Surrogate-model predictions for known or invented materials.

When Cu2Sb deposited on GaAs (110) is calculated with ML-DFT (r2SCAN), the interface energy is 0.71 J/m².
When Ho on ZnSe(001) is calculated with ML-DFT (r2SCAN), the interface energy is -3.22 J/m².
When hydrogen at an interstitial site in orthorhombic NaLaGa4S8 (Fddd) (at the chemical potential limit most favorable to the defect) is calculated with ML-r²SCAN with HSE06 band edges (remark: further charges may be stable), the formation energy with Fermi level in mid gap is 1.34 eV.
We ran ML-r²SCAN with hybrid band edges on amorphous Ta0.9La0.1O1.75N0.44 on Si (remark: a learned potential made the glass; this method failed a lab check) and found that its electron barrier is 0.45 eV.
We ran ML-DFT (r2SCAN) on LuMo2 (Fd-3m) and found that its bulk modulus is 159 GPa.
We ran ML-DFT (r2SCAN) on a dilute Mn solute in W (Fd-3m) and found that its heat of solution from its element is 0.67 eV.
When Ni2Si (210) with a Sn (100) overlayer is calculated with ML-r²SCAN+rVV10 (remark: this method failed a lab check), the work of separation is 1.99 J/m².
We ran ML-r²SCAN+rVV10 with HSE06 band edges on Sm on Cd's site in Cd4TeS3 (Pmm2) (remark: further charges may be stable; 4f levels left out) and found that its transition level above valence band (+1/0) is 1.33 eV.
We ran ML-r²SCAN+rVV10 with HSE06 band edges on Pb(111) on ZnTiO3(0001) (ilmenite structure) and found that its electron barrier is 1.83 eV.
We ran ML-DFT (r2SCAN) on Ni2SiO6 (P-31m) and found that its static permittivity is 20.0.
When the (210) surface of LiZn3Sb2Te3 (P2221) is calculated with ML-r²SCAN+rVV10, the ionization energy is 4.98 eV.
We ran ML-r²SCAN+U+rVV10 on TiSn4O4·4H2O (C2/c) and found that its mean electron mass is 2.25 m_e.